crystal, space group, method, stiffness coefficient c13 [GPa]
Ag4AuPd4, I4/mmm, ML-DFT (r2SCAN), 126
Sr3LiAl2GeO8, Pc, ML-r2SCAN+U, 55
Ca2Mg2Co9Ir3Rh2, P21/m, ML-DFT (r2SCAN), 86
Ti2CrPd9, P4/mmm, ML-DFT (r2SCAN), 150
BaGe2MnRh, I-4m2, ML-DFT (r2SCAN), 44
RbS2Th, R-3m, ML-r2SCAN+rVV10, 35
Ge2NiS14Y6, P3, ML-DFT (r2SCAN), 52
Al3Co2Ni, P4/mmm, ML-DFT (r2SCAN), 130
MgPd4Pt, Cmmm, ML-DFT (r2SCAN), 141
Ir6MnRh5, Cmmm, ML-DFT (r2SCAN), 210
Ba2Bi4IrSc, Amm2, ML-r2SCAN+rVV10, 34
B4Ga3LaO12, Immm, ML-DFT (r2SCAN), 126
Ba3Pd2, P6_3/mmc, ML-DFT (r2SCAN), 15
BaCaOS, R3m, ML-r2SCAN+rVV10 and r2SCAN, 39
Au3Hf2Pt27Ti4, P-31c, ML-DFT (r2SCAN), 192
Sr2InBSe5, Cmc21, ML-DFT (r2SCAN), 30
Fe2MnO5, C2/c, ML-r2SCAN+U, 146
Au2PbV5, I4/mcm, ML-DFT (r2SCAN), 70
AsPtTb, Pnma, ML-DFT (r2SCAN), 84
O2P, C2, ML-r2SCAN+rVV10, 18
Au7Ca16Ir2La3Mg3, P-62m, ML-DFT (r2SCAN), 28
BaTcZn2, Pnma, ML-DFT (r2SCAN), 36
In3Ir2Mg3Rh, P-62m, ML-DFT (r2SCAN), 83
Co2W7Y3, R-3m, ML-DFT (r2SCAN), 131